Wherever a method is named below, the value is a machine-learned estimate of what it would give, not a calculation or measurement. Some random noise has been added.

The short answer is that the ML-estimated DFT-r2SCAN relaxed work of separation (impurity left on the energetically preferred surface) for an interface holding 6.1e14 oxygen atoms per square centimetre between Sn(100) and V-terminated V2AlC(0001) (211 MAX structure) (remark: not checked against measurements) is 0.81 J m-2.
With the ML-estimated DFT-HSE06 functional, the binding energy (positive if they attract) (between neutral defects) for the complex formed by a tantalum-on-boron substitution and sulfur in an interstitial position (Ta_B–S_i) in zinc-blende BN works out to about 4.5 eV.
Density functional theory with ML-estimated DFT-r2SCAN puts the segregation energy (best interface site versus semiconductor bulk, negative values favour pile-up) for an interstitial nickel atom at the junction of Hf and Si(110) (remark: an idealized interface) at -1.8 eV.
Within the ML-estimated DFT-r2SCAN approximation, the relaxed adhesion energy (work per area to split the interface, minimized over which surface keeps the impurity) for the interface between Tl(0001) and TaSi2(10-11) (C40 structure) containing 12.9 atoms of magnesium per square nanometre (remark: not checked against measurements) takes the value 1.17 J m-2.
The ML-estimated DFT-r2SCAN data give the best-site segregation energy for a substitutional beryllium atom at the interface of Ge(100) with an overlayer of Pt3Sn (remark: an idealized interface) as -0.6 eV.
The segregation energy per atom (most stable interface position minus a position inside the semiconductor) obtained with ML-estimated DFT-r2SCAN for Au on Si(100) with substitutional arsenic on the Si site at the interface (remark: an idealized interface) is -0.9 eV.
The value we adopt for the ML-estimated DFT-HSE06 binding energy (positive if they attract) (between neutral defects) of a lanthanum–magnesium defect pair (La(Si)–Mg(Si)) in zinc-blende SiGe (F-43m, No. 216, an ordered alloy) is 0.8 eV.
Estimated separation energy per unit area (after relaxation, impurity kept on the side that minimizes the energy) for an overlayer of Ni(001) on Pd-terminated PdCoO2(0001) (delafossite structure) with 10.4 sulfur atoms per square nanometre at the buried interface (remark: this method has passed no lab check, and failed one on pairs that react) (ML-estimated r2SCAN+rVV10): 3.3 J m-2.
For a system consisting of a single chromium interstitial bound to a vacancy decorated with four Te on adjacent substitutional sites in diamond-cubic Ge (remark: all defects neutral), the ML-estimated DFT-HSE06 interstitial-to-cluster binding energy is 0.9 eV.
As for the NiAl(110)/NiSi2(110) (fluorite structure) interface with an amount of chlorine equivalent to 0.39 ML (remark: not checked against measurements), the work of separation with ML-estimated DFT-r2SCAN comes out at 0.0 J m-2.
The ML-estimated DFT-r2SCAN value of the segregation energy per atom (most stable interface position minus a position inside the semiconductor) for the In_Ge substitutional defect at the Ge(100) face beneath a layer of Zn (remark: an idealized interface) is about -1.11 eV.
In the ML-estimated r2SCAN+rVV10 description of TiN(001) on TaN(110) (rock salt structure) with 3.7 atoms of sulfur per square nanometre between them (remark: this method has passed no lab check, and failed one on pairs that react), the relaxed adhesion energy (work per area to split the interface, minimized over which surface keeps the impurity) is about 0.7 J m-2.
The table lists the ML-estimated DFT-HSE06 total vacancy-dopant binding energy for a cluster of four Sn substituted next to a vacancy in diamond-cubic Ge (Fd-3m) (remark: all defects neutral) as 2.12 eV.
For substitutional nitrogen at the boundary between SiGe(100) and a film of IrO2 (remark: an idealized interface), the bulk-to-interface segregation energy expected from ML-estimated DFT-r2SCAN is -1.7 eV.
With the ML-estimated DFT-HSE06 functional, the binding energy (neutral defects, isolated defects minus complex) for Sb on Si's site next to interstitial Zr in zinc-blende SiGe (F-43m, an ordered alloy) works out to 0.30 eV.
The ML-estimated DFT-r2SCAN data give the interfacial work of separation (both surfaces relaxed, impurity retained by the one that binds it more strongly) for TiN(001) on MgTiO3(10-14) (ilmenite structure) with 0.58 ML of magnesium between them (remark: not checked against measurements) as 0.5 J m-2.
